Machine-learning estimates, not calculations

With ML-predicted r2SCAN+rVV10, we obtain for litharge-structured PbO(001) with an Al₃Sc(111) overlayer (remark: this method failed a lab check: a work of adhesion's change between two substrates) a W_sep of 0.5 J/m².
With ML-predicted r2SCAN+rVV10, we obtain for Pm-3m SrHg(110) on Cc Cu2GeSe3(010) (remark: this method failed a lab check: work of separation) a W_sep of 1.8 J/m².
Calculations on monazite-structured LaPO₄(010) with a NiAl(110) overlayer with ML-predicted r2SCAN+rVV10 (remark: this method failed a lab check: a work of adhesion's change between two substrates) yield a W_sep of 0.5 J/m².
With ML-predicted r2SCAN+rVV10, we obtain for Pd₂B(010) (Pnnm) on HfSiO₄(110) (I4₁/amd) (remark: this method failed a lab check: work of separation) a W_sep of 1.1 J/m².
Calculations on Pm-3m YPd3(111) on P41212 SiO2(101) with ML-predicted r2SCAN+rVV10 (remark: this method failed a lab check: work of separation) yield a W_sep of 2.6 J/m².
Calculations on HfSi₂(010) (Cmcm) on Pd₄S(001) (P4̄2₁c) with ML-predicted r2SCAN+rVV10 yield a W_sep of 5 J/m².
Calculations on GaTe(201̄) (C2/m) on La₂O₂Se(011̄1) (P3̄m1) with ML-predicted r2SCAN+rVV10 yield a W_sep of 0.3 J/m².
Calculations on Ti₃AlN(110) (Pm3̄m) on BaZrO₃(110) (Pm3̄m) with ML-predicted r2SCAN+rVV10 (remark: this method failed a lab check: work of separation) yield a W_sep of 2.4 J/m².
With ML-predicted r2SCAN+rVV10, we obtain for NbP(101) (I4₁md) on Pt₂Ge(112̄1) (P6̄2m) a W_sep of 3 J/m².
With ML-predicted r2SCAN+rVV10, we obtain for CaIn₂P₂(0001) (P6₃/mmc) on BaO₂H₂(001) (P2₁/c) a W_sep of 1 J/m².
Calculations on P63/mmc Tc(10-10) on Pm-3m LaZn(110) with ML-predicted r2SCAN+rVV10 yield a W_sep of 3.3 J/m².
Calculations on PdHg(110) (P4/mmm) on Ba₃MgNb₂O₉(011̄1) (P3̄m1) with ML-predicted r2SCAN+rVV10 (remark: this method failed a lab check: work of separation) yield a W_sep of 0.7 J/m².
With ML-predicted r2SCAN+rVV10, we obtain for Ti₈C₅(0001) (R3̄m) on KCl(100) (Fm3̄m) (remark: this method failed a lab check: work of separation) a W_sep of 0.5 J/m².
With ML-predicted r2SCAN+rVV10, we obtain for R-3m KNdTe2(10-11) on P63/mmc SrAgP(10-10) a W_sep of 0.7 J/m².
With ML-predicted r2SCAN+rVV10, we obtain for Tc(0001) (P6₃/mmc) on VB(010) (Cmcm) a W_sep of 5.7 J/m².
Calculations on PbTe(100) (Fm3̄m) on FeSi(110) (P2₁3) with ML-predicted r2SCAN+rVV10 yield a W_sep of 1.1 J/m².
With ML-predicted r2SCAN+rVV10, we obtain for Pmmn Cu3Al(001) on Fm-3m Al(111) a W_sep of 2.8 J/m².
With ML-predicted r2SCAN+rVV10, we obtain for MoO₂(101̄) (P2₁/c) on Rh(111) (Fm3̄m) a W_sep of 2.2 J/m².
With ML-predicted r2SCAN+rVV10, we obtain for TaTe₄(100) (P4/mcc) on LaOBr(001) (P4/nmm) (remark: this method failed a lab check: work of separation) a W_sep of 0.2 J/m².
Calculations on P63/mmc Nb2GaC(10-10) on P-6m2 TaN(10-10) with ML-predicted r2SCAN+rVV10 yield a W_sep of 1.9 J/m².
With ML-predicted r2SCAN+rVV10, we obtain for K₂SO₄(100) (Pnma) on Ba₅Nb₄O₁₅(0001) (P3̄m1) a W_sep of 0.8 J/m².
Calculations on MgB₂(101̄1) (P6/mmm) on GeTe(100) (Fm3̄m) with ML-predicted r2SCAN+rVV10 (remark: this method failed a lab check: work of separation) yield a W_sep of 1.3 J/m².
With ML-predicted r2SCAN+rVV10, we obtain for MoO₂(001) (P4₂/mnm) on Ti₅Si₃(101̄0) (P6₃/mcm) a W_sep of 4 J/m².
Calculations on F-43m SiC(110) on Cc Cu2SiSe3(010) with ML-predicted r2SCAN+rVV10 yield a W_sep of 1.5 J/m².